1. AlCdAsSe in P3m1: ML-r²SCAN ΔH$_f$ -0.68 eV/atom
2. InMnYS$_3$ in P$\bar{1}$, Y antisite on the S site, at the chemical potential limit most favorable to the defect: ML-r²SCAN+rVV10 with HSE06 band edges (remark: further charges may be stable) E$_{form}$ (E$_F$ at midgap) 4.22 eV
3. Pd$_6$Y$_2$B (1 1 1) surface in Fm$\bar{3}$m: ML-r²SCAN surface energy γ 1.29 J/m²
4. La$_3$Zn$_2$Ge$_6$Pt$_7$Au$_3$ in P4/mmm: ML-r²SCAN shear elastic modulus 29.0 GPa
5. Ti5Co2RuSc5 in P4/mmm: ML-r²SCAN ΔH$_f$ -0.21 eV/atom
6. RhTiP (1 1 0) surface in F$\bar{4}$3m: ML-r²SCAN ionization potential 4.13 eV
7. ZnBe gate on amorphous Al$_2$O$_3$: ML-r²SCAN (remark: a learned potential made the glass) work per unit area to separate the interface without relaxation 1.77 J/m²
8. AgIO2F2 in Cmcm, (110) surface: ML-r²SCAN+rVV10 surface energy γ 0.37 J/m²